Machine-learning estimates, not calculations

When orthorhombic ZrPtGe(001) on trigonal SrMg2As2(10-11) is calculated with ML-r2SCAN+rVV10 (remark: this method failed a lab check: work of separation), the work of separation is 1.47 J/m².

When the CoAl(110)/NbSi2(11−21) interface is calculated with ML-r2SCAN+rVV10 (remark: this method has passed no lab check, and failed one on pairs that react), the work of separation is 3.63 J/m².

We ran ML-r2SCAN+rVV10 on cubic ZrRu(110) on B2 PrCd(100) and found that its work of separation is 2.73 J/m².

When the Li(110)/Ti-terminated Ti3SiC2(0001) interface is calculated with ML-r2SCAN+rVV10 (remark: this method has passed no lab check, and failed one on pairs that react), the work of separation is 1.92 J/m².

We ran ML-r2SCAN+rVV10 on Zr(0001) on NaTaO3(001) (orthorhombic perovskite structure) (remark: this method failed a lab check: a work of adhesion's change between two substrates) and found that its work of separation is 2.3 J/m².

When α-CaF2(111) on monoclinic Gd3BiO3(20-1) is calculated with ML-r2SCAN+rVV10, the work of separation is 1.19 J/m².

We ran ML-r2SCAN+rVV10 on monoclinic La2SiO5(10-1) on cubic Rb2TeCl6(110) and found that its work of separation is 0.29 J/m².

When tetragonal Nb4O5(201) on cubic V3Sn(111) is calculated with ML-r2SCAN+rVV10, the work of separation is 3.44 J/m².

We ran ML-r2SCAN+rVV10 on tetragonal Nb4N5(100) on trigonal Ac2O3(0001) (remark: this method failed a lab check: work of separation) and found that its work of separation is 2.16 J/m².

We ran ML-r2SCAN+rVV10 on cubic NbO(110) on γ-Sr2GeSe4(010) (remark: this method failed a lab check: work of separation) and found that its work of separation is 1.57 J/m².

When Co2Si-type Ni2Ge(100) on hexagonal Cd(10-11) is calculated with ML-r2SCAN+rVV10, the work of separation is 2.05 J/m².

When Pm-3m CuAu3(110) on I41/amd WB(001) is calculated with ML-r2SCAN+rVV10, the work of separation is 2.83 J/m².